Properties predicted by machine learning for materials that may not exist (not simulated directly).

[ML-DFT (r2SCAN)] Nb in the Al matrix (T = 700 K): free energy of segregation to grain boundaries = -0.37 eV
[ML-DFT (r2SCAN)] Ru in the Al matrix (T = 650 K): free energy of segregation to grain boundaries = -0.48 eV
[ML-DFT (r2SCAN)] W in the Pt matrix (T = 700 K): free energy of segregation to grain boundaries = -0.03 eV
[ML-DFT (r2SCAN)] Os in the Pd matrix (T = 700 K): free energy of segregation to grain boundaries = -0.19 eV
[ML-DFT (r2SCAN)] O in the Al matrix (T = 650 K): free energy of segregation to grain boundaries = -0.31 eV
[ML-DFT (r2SCAN)] B in the Al matrix (T = 450 K): free energy of segregation to grain boundaries = -0.86 eV
[ML-DFT (r2SCAN)] Sc in the W matrix (T = 450 K): free energy of segregation to grain boundaries = -0.79 eV
[ML-DFT (r2SCAN)] Re in Ti at 500 K: free energy of segregation to grain boundaries = -0.44 eV